Rough figures, taken from calculations and perturbed at random.

At the approximate DFT-HSE06 level, the highest transition state energy for dopant hopping for vacancy-mediated C diffusion on the O sublattice in hexagonal La2O3 (neutral charge state) is 0.50 eV.
Next is H_i at the AlN/GaN(0001) heterointerface (2.85×10¹⁴/cm²), where approximate DFT-r2SCAN puts the dopant energy in bulk AlN relative to bulk GaN at 0.1 eV.
Estimated highest transition state energy for dopant hopping for Ca migration by the vacancy mechanism in Al2O3 (C2/m, θ-phase, on Al's site, paired with a vacancy of Al, charge -4) (remark: r2SCAN's barrier changed by +0.33 eV from the smaller supercell to the larger, so it may not be converged in the cell's size) (approximate DFT-HSE06): 2.9 eV.
Within approximate r2SCAN with HSE06 band edges, the barrier height ΦBp for InP3 on Ga2AsSb(001) (remark: this method failed its lab check) comes to about 0.70 eV.
